Estimated by a model fitted to DFT

Compound  Symmetry  Case  Theory  Result
corundum (Al₂O₃)  -  complex formed by cadmium on the aluminum site and yttrium on the aluminum site  ML-HSE06 hybrid DFT  binding energy (positive if they attract) (Cd_Al(0) + Y_Al(0) → Cd_Al–Y_Al(0)) 0.28 eV
GaP  -  complex formed by sulfur on the phosphorus site and an oxygen interstitial defect  ML-HSE06 hybrid DFT  binding energy (positive if they attract) (S_P(+1) + O_i(0) + 2 e⁻ → S_P–O_i(-1)) 0.15 eV
OZn  -  complex formed by copper on the zinc site and yttrium on the zinc site  estimated HSE06 hybrid DFT  binding energy (positive if they attract) (between neutral defects) 0.41 eV
GaInO₄Zn  P2/m, monoclinic  complex formed by oxygen on the indium site and a zinc vacancy, chemically ordered alloy  surrogate HSE06 hybrid DFT  binding energy (positive if they attract) (O_In(+1) + v_Zn(+1) → O_In–v_Zn(+2)) 0.5 eV
ordered Hf₀.₅Zr₀.₅O₂  Pc, monoclinic  complex formed by silver on the zirconium site and lithium on the hafnium site, chemically ordered alloy  estimated HSE06 hybrid DFT  binding energy (positive if they attract) (between neutral defects) 1.31 eV
bixbyite In2O3  Ia-3  B on In's site next to Mg on In's site  surrogate HSE06 hybrid DFT  binding energy (positive if they attract) (B_In(+1) + Mg_In(+1) → B_In–Mg_In(+2)) 0.52 eV
HfO₂  Pca2₁, orthorhombic  complex formed by lanthanum on the hafnium site and a copper interstitial defect  ML-HSE06 hybrid DFT  binding energy (positive if they attract) (Fermi level at the conduction band's bottom) 0.23 eV
quartz (O₂Si)  P3₂21, trigonal  complex formed by germanium on the silicon site and sodium on the silicon site  ML-estimated HSE06 hybrid DFT  binding energy (positive if they attract) (between neutral defects) 0.54 eV
fluorite CaF₂  -  complex formed by silver on the calcium site and aluminum on the calcium site  ML-estimated HSE06 hybrid DFT  binding energy (positive if they attract) (Ag_Ca(+1) + Al_Ca(+1) → Ag_Ca–Al_Ca(+2)) 0.19 eV
4H-CSi  -  complex formed by scandium on the silicon site and a potassium interstitial defect  ML-predicted HSE06 hybrid DFT  binding energy (positive if they attract) (Fermi level at the valence band's top) 0.49 eV
h-BN  P6₃/mmc, hexagonal  complex formed by aluminum on the boron site and germanium on the boron site  ML-HSE06 hybrid DFT  binding energy (positive if they attract) (Al_B(0) + Ge_B(+1) → Al_B–Ge_B(+1)) 0.07 eV
Ge  -  complex formed by a tin substitutional and a titanium substitutional  ML-HSE06 hybrid DFT  binding energy (positive if they attract) (Sn_Ge(0) + Ti_Ge(0) → Sn_Ge–Ti_Ge(0)) 0.03 eV
rutile GeO₂  P4₂/mnm, tetragonal  complex formed by indium on the germanium site and tantalum on the germanium site  estimated HSE06 hybrid DFT  binding energy (positive if they attract) (In_Ge(0) + Ta_Ge(+1) → In_Ge–Ta_Ge(+1)) 0.25 eV
hexagonal La₂O₃  -  complex formed by carbon on the oxygen site and fluorine on the oxygen site  ML-estimated HSE06 hybrid DFT  binding energy (positive if they attract) (C_O(+4) + F_O(+1) → C_O–F_O(+5)) -0.46 eV
zircon (O₄SiZr)  -  complex formed by beryllium on the zirconium site and yttrium on the zirconium site  ML-HSE06 hybrid DFT  binding energy (positive if they attract) (between neutral defects) 1.24 eV
monoclinic O₂Zr  P2₁/c, monoclinic  complex formed by barium on the zirconium site and potassium on the zirconium site  estimated HSE06 hybrid DFT  binding energy (positive if they attract) (Ba_Zr(-2) + K_Zr(-1) → Ba_Zr–K_Zr(-3)) 0.98 eV